Output of a DFT surrogate for possibly hypothetical materials:

According to ML-r2SCAN+rVV10, silicon boron oxynitride glass (B/(Si+B) = 0.16, N/(N+O) = 0.38) (remark: a learned potential made the glass) has a formation energy of -2.08 eV/atom. According to ML-r²SCAN, largely disordered Ni3Sr on amorphous HfO2 with 4.5 O/nm² between them (remark: a learned potential made the glass) has a unrelaxed work of separation of 3.05 J/m². According to ML-r²SCAN, K3 La2 S6 Sc1 (C2/m) (remark: without LO-TO splitting) has a highest zone-center phonon of 285 cm-1. At the ML-r2SCAN with HSE06 band edges level, the InAlP2(001)/CrB interface (remark: this method failed a lab check) shows an electron barrier of 1.08 eV. According to ML-r2SCAN+rVV10 with HSE06 band edges, TiN(001)/Pb-terminated PbTiO3(100) (tetragonal perovskite structure) has an electron barrier of 0.48 eV. At the ML-r²SCAN level, the (001) facet of Ba1 Eu1 F5 (C2/c) (from the bulk band edges) shows an ionization potential of 6.54 eV. According to ML-r²SCAN, CaO2Pt (Cmcm) has a formation energy of -1.86 eV/atom. According to ML-r²SCAN, As2 Ba1 Ca6 Si2 (R-3m) (temperature: 300) has a mean lattice thermal conductivity with one isotope of each element at 300 K by the Boltzmann equation in r2SCAN of 2.01 W/(m K).